Estimated by a model fitted to DFT

orthorhombic calcium sulfate (010)/rock-salt terbium nitride (100) stack by ML-r²SCAN+rVV10 => interfacial work of separation 0.72 J/m^2
cubic iridium triphosphide (100)/orthorhombic Rb2Se3(010) stack by ML-r²SCAN+rVV10 => interfacial work of separation 0.6 J/m^2
P63/mmc VP(10-10) on P4/mmm FePt(100) by ML-r²SCAN+rVV10 => interfacial work of separation 3.43 J/m^2
hexagonal niobium diboride (10-11)/orthorhombic calcium chloride (010) stack by ML-r²SCAN+rVV10 (remark: this method failed a lab check: work of separation) => interfacial work of separation 0.64 J/m^2
I4/mcm W2B(001) on F-43m BeTe(110) by ML-r²SCAN+rVV10 (remark: this method failed a lab check: work of separation) => interfacial work of separation 2.35 J/m^2
tetragonal manganese(II) fluoride (101)/rock-salt terbium nitride (100) stack by ML-r²SCAN+rVV10 => interfacial work of separation 1.31 J/m^2
P-6m2 WC(10-10) on R-3m Ba3V2O8(01-15) by ML-r²SCAN+rVV10 (remark: this method failed a lab check: work of separation) => interfacial work of separation 0.95 J/m^2
I-42m Zr3GeO8(101) on Pbam Bi2Al4O9(010) by ML-r²SCAN+rVV10 => interfacial work of separation 1.09 J/m^2
hexagonal niobium diselenide (0001)/rhombohedral SrSn2As2(0001) stack by ML-r²SCAN+rVV10 => interfacial work of separation 0.45 J/m^2
strontium(001)/titanium monosilicide (210) (FeB type) by ML-r²SCAN+rVV10 (remark: this method has passed no lab check, and failed one on pairs that react) => interfacial work of separation 1.53 J/m^2
cubic CoGa(110)/rhombohedral RbSmSe2(10-11) stack by ML-r²SCAN+rVV10 (remark: this method failed a lab check: work of separation) => interfacial work of separation 0.69 J/m^2
cubic LaPd3(110)/orthorhombic dimolybdenum carbide (010) stack by ML-r²SCAN+rVV10 => interfacial work of separation 3.52 J/m^2
orthorhombic chrome carbide (100)/scheelite-type SrZnF4(001) stack by ML-r²SCAN+rVV10 (remark: this method failed a lab check: work of separation) => interfacial work of separation 1.41 J/m^2
cubic lanthanum dihydride (111)/cubic TiIr3(111) stack by ML-r²SCAN+rVV10 => interfacial work of separation 2.94 J/m^2
trigonal SrMg2Bi2(10-11)/tin selenide (100) [Pnma] stack by ML-r²SCAN+rVV10 => interfacial work of separation 0.47 J/m^2
C15 YPt2(110)/C15 ZrW2(110) stack by ML-r²SCAN+rVV10 => interfacial work of separation 5.12 J/m^2